| compound | symmetry | method | static dielectric constant |
|---|---|---|---|
| Yb$_2$O$_2$(CN$_2$) | P-3m1 | ML-r2SCAN and HSE06 | 11.0 |
| BaAgIrF$_6$ | P312 | ML-r2SCAN | 6.9 |
| Ca$_4$PdPtF$_{16}$ | Pca2$_1$ | ML-r2SCAN | 7.1 |
| Ag$_2$CaSnSe$_4$ | I-4 | ML-r2SCAN and r2SCAN+rVV10 | 9.5 |